Surrogate-model predictions

P-3m1 Ni2In3(0001) on Fm-3m HfN(100) was studied in surrogate r2SCAN+rVV10, where its separation work equals 1.72 J/m².